Estimates for ideal, clean interfaces

{"formula": "hexagonal AlN(10-10)/orthorhombic FeAs2(001) interface", "xc": "ML-predicted r2SCAN+rVV10", "work of interfacial separation [J/m2]": 1.96}
{"formula": "cubic Ge(111)/orthorhombic BaCl2(001) interface", "xc": "ML-predicted r2SCAN+rVV10", "work of interfacial separation [J/m2]": 0.46}
{"formula": "rhombohedral PtCoO2(01-12)/hexagonal Ho(0001) interface", "xc": "ML-predicted r2SCAN+rVV10", "work of interfacial separation [J/m2]": 4.35}
{"formula": "orthorhombic Pd2B(101)/tetragonal Mo2N(101) interface", "xc": "ML-predicted r2SCAN+rVV10", "work of interfacial separation [J/m2]": 4.19}
{"formula": "P63/mmc Ru(0001) on Fm-3m LiCl(100)", "xc": "ML-predicted r2SCAN+rVV10", "remark": "this method failed a lab check: work of separation", "work of interfacial separation [J/m2]": 0.52}
{"formula": "interface between Li(110) and ReB2(11−20)", "xc": "ML-predicted r2SCAN+rVV10", "remark": "this method has passed no lab check, and failed one on pairs that react", "work of separation (WoS) [J/m2]": 2.98}
{"formula": "hexagonal Zr5Si3(10-10)/orthorhombic Si2CN4(100) interface", "xc": "ML-predicted r2SCAN+rVV10", "remark": "this method failed a lab check: work of separation", "work of interfacial separation [J/m2]": 2.46}
{"formula": "orthorhombic Cu3Ge(001)/tetragonal Ba2Nb5O9(001) interface", "xc": "ML-predicted r2SCAN+rVV10", "work of interfacial separation [J/m2]": 1.37}
{"formula": "Im-3m Nb(110) on P63/mmc Hf2S(10-12)", "xc": "ML-predicted r2SCAN+rVV10", "work of interfacial separation [J/m2]": 3.53}
{"formula": "hexagonal Ti3Se4(10-10)/cubic Gd3Ga5O12(110) interface", "xc": "ML-predicted r2SCAN+rVV10", "remark": "this method failed a lab check: work of separation", "work of interfacial separation [J/m2]": 1.99}
{"formula": "orthorhombic HfSi2(001)/cubic NiAl(110) interface", "xc": "ML-predicted r2SCAN+rVV10", "work of interfacial separation [J/m2]": 2.85}
{"formula": "interface between Mg(0001) and KCl(001)", "xc": "ML-predicted r2SCAN+rVV10", "remark": "this method failed a lab check: a work of adhesion's change between two substrates", "work of separation (WoS) [J/m2]": 0.2}